Calculated results with some random noise added

Q: What does approximate HSE06 give for one Mg atom in place of a host In atom immediately neighbouring one F atom in place of a host O atom in bixbyite In2O3?
A: The +1/0 level relative to the VBM is 0.69 eV.

Task: estimate the approximate HSE06 result for the Ge_Si-V_Si pair in alpha-quartz SiO2 (remark: Ge_Si–v_Si(-1) may not be converged; Ge_Si–v_Si(-2) can rearrange into a lower defect; Ge_Si–v_Si(-2) may not be converged; Ge_Si–v_Si can rearrange into a lower defect).
Answer: ε(-1/-2) above the valence band maximum 4.36 eV

Q: What does approximate HSE06 give for a vacant Te site beside substitutional In on the Cd sublattice in zinc-blende CdTe?
A: The ε(+1/-1) − E_V is 0.65 eV.

Q: What does approximate HSE06 give for a single H interstitial paired with the La_Hf substitutional defect at nearest-neighbour distance in HfSiO4 [I41/amd]?
A: The 0/-2 level, VBM-referenced is 4.8 eV.

Task: estimate the approximate HSE06 result for a complex of a vanadium substitutional on silicon and a phosphorus substitutional on carbon in 4H-silicon carbide.
Answer: transition level above valence band (+2/+1) 1.13 eV

Q: What does approximate HSE06 give for F substituting for O next to Zr at a Sc site in bixbyite Sc2O3?
A: The +1/0 level relative to the VBM is 4.72 eV.

Task: estimate the approximate HSE06 result for a complex of an Al_Hf substitution and substitutional yttrium on the hafnium sublattice in ferroelectric orthorhombic HfO2 (remark: the host may rearrange around Al_Hf–Y_Hf(+1)).
Answer: transition level above valence band (+1/0) 0.63 eV

Q: What does approximate HSE06 give for a vacancy on the Al site in α-Al2O3 (remark: v_Al can rearrange into a lower defect)?
A: The transition level above valence band (0/-1) is 1.93 eV.

Q: What does approximate HSE06 give for the V_O-H_i complex in rock-salt MgO (remark: the atom fills the vacancy)?
A: The position of the +3/+1 level above the VBM is 1.1 eV.

Q: What does approximate HSE06 give for As on Si's site next to C on Si's site in zinc-blende SiGe (an ordered alloy) (remark: As_Si–C_Si(+1) can rearrange into a lower defect; at or just beyond a band edge in HSE06)?
A: The E(+1/0) − E_VBM is 1.11 eV.

Q: What does approximate HSE06 give for a vacancy on the In sublattice with Zn substituting for Ga as its nearest neighbour in crystalline InGaZnO4, with Ga and Zn ordered in rows (remark: Zn_Ga–v_In(0) can rearrange into a lower defect; the host may rearrange around Zn_Ga–v_In(0); the host may rearrange around Zn_Ga–v_In(-1); Zn_Ga–v_In can rearrange into a lower defect)?
A: The ε(0/-1) − E_V is 1.45 eV.

Q: What does approximate HSE06 give for Zn replacing an Al atom next to a vacancy on the N site in wurtzite AlN [P63mc]?
A: The transition level above valence band (+1/0) is 2.37 eV.